Calculated results with some random noise added

Crystal & Space group & System & Functional & Remark & Result \\
\hline
anatase TiO$_2$ & I4$_1$/amd & diffusion of interstitial nitrogen, q=+3 & approximate hybrid DFT (HSE06) & - & migration energy (E$_m$) for three-dimensional transport 1.78 eV \\
TaC & Fm-3m & Mg migration by the vacancy mechanism, rock-salt, on Ta's site, paired with a vacancy of Ta & approximate DFT (r2SCAN) & The lowest form has the vacancy as far from the guest as the definition allows, so they may repel, and be kept together only by the definition & migration energy (E$_m$) for three-dimensional transport 5.32 eV \\
bcc W & Im$\bar{3}$m & migration of the Au$_{\mathrm{W}}$–Vac$_{\mathrm{W}}$ pair & approximate DFT (r2SCAN) & - & migration energy (E$_m$) for three-dimensional transport 1.87 eV \\
MgO & Fm$\bar{3}$m & defect pair of a magnesium vacancy defect and aluminum substituting for magnesium & approximate hybrid DFT (HSE06) & - & acceptor ionization energy (0/-) 0.81 eV \\
c-BAs & - & defect pair of carbon substituting for arsenic and an arsenic-on-boron antisite defect & approximate hybrid DFT (HSE06) & As_B–C_As(0) can rearrange into a lower defect; As_B–C_As can rearrange into a lower defect & binding energy (As$_{\mathrm{B}}$[+] + C$_{\mathrm{As}}$[-] ⇌ (As$_{\mathrm{B}}$–C$_{\mathrm{As}}$)[0], positive = bound) 1.19 eV \\
SnO & P4/nmm & Hf migration by the interstitial mechanism, tetragonal, charge +2 & approximate DFT (r2SCAN) & r2SCAN's barrier changed by +0.37 eV from the smaller supercell to the larger, so it may not be converged in the cell's size; In r2SCAN a form with the displaced host atom further from the guest, or the host further rearranged, lies up to 0.5 eV below the lowest compact form & barrier to migration along the (0 0 1) plane 1.91 eV \\
GaP & F-43m & B migration by the interstitial mechanism, zinc-blende, charge -1 & approximate DFT (r2SCAN) & - & migration energy (E$_m$) for three-dimensional transport 1.32 eV \\
wurtzite GaN & - & defect pair of fluorine substituting for nitrogen and fluorine substituting for nitrogen & approximate hybrid DFT (HSE06) & - & binding energy (F$_{\mathrm{N}}$[0] + F$_{\mathrm{N}}$[0] ⇌ (F$_{\mathrm{N}}$–F$_{\mathrm{N}}$)[0], positive = bound) 1.04 eV \\
wurtzite AlN & - & defect pair of scandium substituting for aluminum and lithium substituting for aluminum & approximate hybrid DFT (HSE06) & - & binding energy (neutral defects, positive = bound) 0.59 eV \\
InGaZnO$_4$ & P2/m & defect pair of hydrogen at an interstitial site and magnesium substituting for zinc, compositionally ordered alloy & approximate hybrid DFT (HSE06) & - & binding energy (Mg$_{\mathrm{Zn}}$[0] + H$_{\mathrm{i}}$[+] ⇌ (Mg$_{\mathrm{Zn}}$–H$_{\mathrm{i}}$)[+], positive = bound) 0.08 eV \\
zincblende CdTe & - & defect pair of phosphorus substituting for tellurium and silver substituting for cadmium & approximate hybrid DFT (HSE06) & the host may rearrange around Ag_Cd–P_Te(0) & acceptor ionization energy (0/-) 0.72 eV \\
baddeleyite-type HfO$_2$ & - & defect pair of lutetium substituting for hafnium and lanthanum substituting for hafnium & approximate hybrid DFT (HSE06) & the host may rearrange around La_Hf–Lu_Hf(+2); the host may rearrange around La_Hf–Lu_Hf(+1) & (2+/+) thermodynamic transition level above the valence band edge -0.37 eV \\
β-Si$_3$N$_4$ & P6$_3$/m & defect pair of a silicon vacancy defect and oxygen substituting for nitrogen & approximate hybrid DFT (HSE06) & the host may rearrange around O_N–v_Si(-1); O_N–v_Si can rearrange into a lower defect & (-/3-) thermodynamic transition level above the valence band edge 2.42 eV \\
β-Ga$_2$O$_3$ & - & defect pair of fluorine substituting for oxygen and chlorine substituting for oxygen & approximate hybrid DFT (HSE06) & the host may rearrange around Cl_O–F_O(0); at or just beyond a band edge in HSE06 & (2+/0) thermodynamic transition level above the valence band edge 4.51 eV \\
2H-WSe$_2$ & - & defect pair of nitrogen substituting for selenium and molybdenum substituting for tungsten & approximate hybrid DFT (HSE06) & at or just beyond a band edge in HSE06 & (+/0) thermodynamic transition level above the valence band edge 0.23 eV \\
diamond-cubic Ge & Fd$\bar{3}$m & diffusion of interstitial tantalum, q=+2, unpaired electrons: 3 & approximate DFT (r2SCAN) & - & migration energy (E$_m$) for three-dimensional transport 1.26 eV \\
monoclinic ZrO$_2$ & - & defect pair of tantalum substituting for zirconium and strontium substituting for zirconium & approximate hybrid DFT (HSE06) & the host may rearrange around Sr_Zr(0) & binding energy (neutral defects, positive = bound) 4.09 eV \\
ZB InP & - & defect pair of an indium vacancy defect and cadmium substituting for indium & approximate hybrid DFT (HSE06) & Cd_In–v_In(0) can rearrange into a lower defect; the host may rearrange around Cd_In–v_In(0); Cd_In–v_In can rearrange into a lower defect & (0/3-) thermodynamic transition level above the valence band edge 1.16 eV \\
diamond cubic Si & - & defect pair of a substitutional selenium dopant and a substitutional gold dopant & approximate hybrid DFT (HSE06) & - & binding energy (neutral defects, positive = bound) 2.21 eV \\
tetragonal SrTiO$_3$ & I4/mcm & diffusion of interstitial palladium, q=+2 & approximate hybrid DFT (HSE06) & - & migration energy (E$_m$) for three-dimensional transport 3.09 eV \\
quartz (SiO$_2$) & P3$_2$21 & defect pair of hydrogen at an interstitial site and aluminum substituting for silicon & approximate hybrid DFT (HSE06) & - & binding energy (Al$_{\mathrm{Si}}$[-] + H$_{\mathrm{i}}$[+] ⇌ (Al$_{\mathrm{Si}}$–H$_{\mathrm{i}}$)[0], positive = bound) 1.27 eV \\
alpha-Al2O3 & R-3c & vacancy of Al next to a vacancy of O & approximate hybrid DFT (HSE06) & v_Al can rearrange into a lower defect & binding energy (Vac$_{\mathrm{Al}}$[-] + Vac$_{\mathrm{O}}$[2+] ⇌ (Vac$_{\mathrm{Al}}$–Vac$_{\mathrm{O}}$)[+], positive = bound) 2.64 eV \\
3C-SiC & - & defect pair of a silicon vacancy defect and boron substituting for carbon & approximate hybrid DFT (HSE06) & B_C–v_Si(0) can rearrange into a lower defect; B_C–v_Si(-1) can rearrange into a lower defect & (0/-) thermodynamic transition level below the conduction band edge 1.39 eV \\
c-In$_2$O$_3$ & - & defect pair of aluminum substituting for indium and aluminum substituting for indium & approximate hybrid DFT (HSE06) & - & binding energy (Al$_{\mathrm{In}}$[0] + Al$_{\mathrm{In}}$[+] ⇌ (Al$_{\mathrm{In}}$–Al$_{\mathrm{In}}$)[+], positive = bound) 0.4 eV \\
rhombohedral LaAlO$_3$ & R$\bar{3}$c & defect pair of hydrogen at an interstitial site and fluorine substituting for oxygen & approximate hybrid DFT (HSE06) & - & binding energy (neutral defects, positive = bound) 2.84 eV \\
HfSiO$_4$ & I4$_1$/amd & defect pair of hydrogen at an interstitial site and aluminum substituting for silicon & approximate hybrid DFT (HSE06) & - & binding energy (E$_F$ = E$_v$ + E$_g$/2, positive = bound) 0.59 eV \\
YOF & R-3m & B migration by the interstitial mechanism, rhombohedral, charge -1 & approximate DFT (r2SCAN) & At the lowest form the closed shell isn't the lowest electronic state & barrier to migration along the (0 0 1) plane 1.27 eV \\
hexagonal La$_2$O$_3$ & - & defect pair of silicon substituting for lanthanum and nitrogen substituting for oxygen & approximate hybrid DFT (HSE06) & - & binding energy (N$_{\mathrm{O}}$[-] + Si$_{\mathrm{La}}$[-] ⇌ (N$_{\mathrm{O}}$–Si$_{\mathrm{La}}$)[2-], positive = bound) 0.39 eV \\
zinc-blende SiGe & F-43m & vacancy of Si next to interstitial H, an ordered alloy & approximate hybrid DFT (HSE06) & - & (2-/3-) thermodynamic transition level above the valence band edge 0.94 eV \\
ZnTe & F$\bar{4}$3m & defect pair of a zinc vacancy defect and nitrogen substituting for tellurium & approximate hybrid DFT (HSE06) & N_Te–v_Zn can rearrange into a lower defect & acceptor ionization energy (0/-) 0.39 eV \\
hexagonal BN & - & defect pair of a boron vacancy defect and beryllium substituting for boron & approximate hybrid DFT (HSE06) & Be_B–v_B can rearrange into a lower defect; v_B can rearrange into a lower defect & binding energy (Be$_{\mathrm{B}}$[-] + Vac$_{\mathrm{B}}$[-] ⇌ (Be$_{\mathrm{B}}$–Vac$_{\mathrm{B}}$)[2-], positive = bound) -0.46 eV \\
zincblende GaAs & F$\bar{4}$3m & defect pair of selenium substituting for arsenic and carbon substituting for arsenic & approximate hybrid DFT (HSE06) & - & binding energy (neutral defects, positive = bound) 1.89 eV \\